Estimated by a model fitted to DFT

Compound  Method  Remark  Work of separation [J/m²]
P21/c MoO2(010) on Fm-3m Ni(111)  ML-estimated r2SCAN+rVV10  -  1.81
LaNi2 (111)/SrCO3 (001)  ML-estimated r2SCAN+rVV10  this method failed a lab check: work of separation  0.98
Cr3C2 (001)/Cu2ZnSnSe4 (100)  ML-estimated r2SCAN+rVV10  this method failed a lab check: work of separation  2.38
ZrSiSe (001)/ZnGeAs2 (100)  ML-estimated r2SCAN+rVV10  this method failed a lab check: work of separation  0.19
ThRh3 (111)/Ba5Nb4O15 (0001)  ML-estimated r2SCAN+rVV10  this method failed a lab check: work of separation  1.47
SrAg5 (10-10)/ScGe (111)  ML-estimated r2SCAN+rVV10  -  1.53
In (101)/IrO2 (100) interface  ML-estimated r2SCAN+rVV10  this method has passed no lab check, and failed one on pairs that react  2.46
PdCoO2 (01-12)/YGa2 (10-11)  ML-estimated r2SCAN+rVV10  -  2.25